Estimated by a model fitted to DFT

ML-estimated r2SCAN+rVV10 predicts that I41/amd Sn(101) on Pnma LaBO3(011) (remark: this method failed a lab check: work of separation) has an interface separation energy of 0.47 J m⁻².
ML-estimated r2SCAN+rVV10 gives Pa-3 PtP2(110) on I-42d CuBSe2(101) an interface separation energy of 1.48 J m⁻².
ML-estimated r2SCAN+rVV10 gives F-43m InAs(110) on Pnnm FeSe2(010) an interface separation energy of 0.63 J m⁻².
ML-estimated r2SCAN+rVV10 gives the tetragonal Ta<sub>2</sub>Ni(211)/cubic NbRh<sub>3</sub>(100) interface an interface separation energy of 5.33 J m⁻².
ML-estimated r2SCAN+rVV10 gives the cubic VRh<sub>3</sub>(110)/tetragonal magnesium fluoride (110) interface (remark: this method failed a lab check: work of separation) an interface separation energy of 0.85 J m⁻².
ML-estimated r2SCAN+rVV10 predicts that Fm-3m RbCl(100) on I4/mmm PbF4(001) has an interface separation energy of 0.32 J m⁻².
ML-estimated r2SCAN+rVV10 predicts that Pnnm CrB4(101) on P6/mmm LaZn5(10-10) has an interface separation energy of 2.73 J m⁻².
ML-estimated r2SCAN+rVV10 gives Pm-3m LaB6(111) on P-31m Ta2N(0001) an interface separation energy of 4.26 J m⁻².